Q: What does ML-r2SCAN give for dilute-limit Mn incorporation in thulium (#194)?
A: The heat of solution from its element is 0.57 eV.

Q: What does ML-r2SCAN give for a dilute Hf solute in Zr (P63/mmc)?
A: The heat of solution from its element is 0.12 eV.

Task: estimate the ML-r2SCAN result for dilute-limit Al incorporation in scandium (#194).
Answer: heat of solution from its element -1.02 eV

Q: What does ML-r2SCAN give for dilute-limit Al incorporation in elemental ruthenium (#194)?
A: The heat of solution from its element is -0.64 eV.

Task: estimate the ML-r2SCAN result for dilute-limit S incorporation in titanium (#194).
Answer: heat of solution from its element -1.33 eV

Task: estimate the ML-r2SCAN+rVV10 result for dilute-limit Si incorporation in elemental bismuth (#166).
Answer: heat of solution from its element 1.23 eV

Q: What does ML-r2SCAN+rVV10 give for a dilute Ru solute in Sb (Cmce)?
A: The heat of solution from its element is 1.00 eV.

Task: estimate the ML-r2SCAN result for a dilute Al solute in Ir (Fm-3m).
Answer: heat of solution from its element -1.69 eV